Machine-learning estimates, not calculations

Formula, Functional, Remark, Result
cubic SrHg (100) on top of hexagonal Nb2GaC (0001), ML-r²SCAN+rVV10, -, work per unit area to separate the interface into two free surfaces 2.7 J/m2
Cmcm TaB(010) on I4/mmm ZrH2(112), ML-r²SCAN+rVV10, -, work per unit area to separate the interface into two free surfaces 4.3 J/m2
kagome CoSn (20-21) on top of cubic Na2S (111), ML-r²SCAN+rVV10, this method failed a lab check: work of separation, work per unit area to separate the interface into two free surfaces 0.4 J/m2
hexagonal Hf (10-10) on top of orthorhombic NiSi (011), ML-r²SCAN+rVV10, -, work per unit area to separate the interface into two free surfaces 5.2 J/m2
P21/m MoTe2(001) on P-3m1 HfTe2(0001), ML-r²SCAN+rVV10, -, work per unit area to separate the interface into two free surfaces 0.3 J/m2
cubic ZrMo2 (111) on top of fcc Cu (111), ML-r²SCAN+rVV10, -, work per unit area to separate the interface into two free surfaces 4 J/m2
antifluorite Mg2Si (110) on top of tetragonal MgH2 (110), ML-r²SCAN+rVV10, -, work per unit area to separate the interface into two free surfaces 1.1 J/m2
I41/amd Sn(101) on Pmn21 WTe2(001), ML-r²SCAN+rVV10, -, work per unit area to separate the interface into two free surfaces 0.4 J/m2
Ti-terminated Ti3SiC2 (0001)/Al (111) interface, ML-r²SCAN+rVV10, "this method has passed no lab check, and failed one on pairs that react", reversible work per unit area to separate the interface into two free surfaces 3.7 J/m2
cubic LaRu2 (100) on top of cubic LaSn3 (100), ML-r²SCAN+rVV10, -, work per unit area to separate the interface into two free surfaces 2.5 J/m2
cubic HoTe (100) on top of cubic SrTiO3 (110), ML-r²SCAN+rVV10, this method failed a lab check: work of separation, work per unit area to separate the interface into two free surfaces 1.1 J/m2
cubic ScAl3 (111) on top of SiO2 (101) [P41212], ML-r²SCAN+rVV10, this method failed a lab check: work of separation, work per unit area to separate the interface into two free surfaces 2.5 J/m2
α-Pa (110) on top of 6H SiC (0001)A, ML-r²SCAN+rVV10, this method failed a lab check: work of separation, work per unit area to separate the interface into two free surfaces 5 J/m2
orthorhombic Ca2SnO4 (010) on top of cubic BP (111)B, ML-r²SCAN+rVV10, -, work per unit area to separate the interface into two free surfaces 2.7 J/m2
I4/mmm Ba2ZrO4(001) on R-3m KHoS2(10-14), ML-r²SCAN+rVV10, -, work per unit area to separate the interface into two free surfaces 1.1 J/m2
fcc Pd (111) on top of cubic VH2 (110), ML-r²SCAN+rVV10, -, work per unit area to separate the interface into two free surfaces 3.8 J/m2